Compound  Symmetry  Case  Functional  Remark  Result
tetragonal SrCa<sub>2</sub>PN  P4/mmm  -  ML-DFT-r2SCAN  -  hole mass 0.4 m_0
orthorhombic ScRhS<sub>3</sub>  Cmcm  -  ML-DFT-r2SCAN  -  estimated bandgap energy 0.4 eV
AlFe2O6  Cmmm  -  ML-r2SCANh  without LO-TO splitting  highest phonon wavenumber at q = 0 (without LO–TO splitting) 778 cm-1
amorphous Ge<sub>23</sub>As<sub>42</sub>Te<sub>21</sub>S<sub>14</sub>  -  -  ML-r2SCAN+rVV10  a learned potential made the glass  elastic modulus (E) 27 GPa
trigonal MgI<sub>2</sub>(0001)/columbite CaNb<sub>2</sub>O<sub>6</sub>(100) interface  -  -  ML-r2SCAN+rVV10  this method failed a lab check  W<sub>sep</sub> 0.3 J/m2
Im-3m Na(100) on R-3m CdCl2(0001), fit 2  -  -  ML-r2SCAN+rVV10  this method failed a lab check  W<sub>sep</sub> 0.4 J/m2
Na5Li5Al4In6Se10S10  P-3  (0001) surface, from the bulk band edges  ML-r2SCAN+rVV10  -  IP 5.3 eV
monoclinic K<sub>2</sub>Zn<sub>2</sub>Ge<sub>8</sub>O<sub>19</sub>  C2  (20-1) slab, from the bulk band edges  ML-DFT-r2SCAN  -  IP 7.5 eV
Li2ZnGeS4  Pmn21  Ca on S's site  ML-DD-RSH-CAM  further charges may be stable  (0/-) CTL above the VBM 3.6 eV
cubic Mn<sub>3</sub>IrSi  P2<sub>1</sub>3  -  ML-DFT-r2SCAN  -  estimated bandgap energy 0.0 eV
amorphous Ni91La9 oxynitride with 76% N  -  -  ML-DFT-r2SCAN  a learned potential made the glass  static relative permittivity ε<sub>r</sub> 17
rhombohedral NaTaF<sub>6</sub>  R-3  F<sub>i</sub> defect  ML-DFT-HSE06  further charges may be stable  (+/0) CTL above the VBM 1.1 eV
CoAl(110) on a Sb<sub>2</sub>O<sub>3</sub>(100) substrate  -  -  ML-r2SCAN+rVV10 with HSE06 band edges  -  n-type barrier height 1.2 eV
LiNb3O8  P21/c  (102) surface  ML-DFT-r2SCAN  -  IP 8.1 eV
antiperovskite Ti<sub>3</sub>AlN(110) on 4H SiC(10-10)  -  -  ML-r2SCAN+rVV10 with HSE06 band edges  this method failed a lab check  n-type barrier height 1.5 eV
1T'-MoTe<sub>2</sub>(001)/C40 TaGe<sub>2</sub>(0001) interface  -  -  ML-r2SCAN+rVV10  this method failed a lab check  W<sub>sep</sub> 1.0 J/m2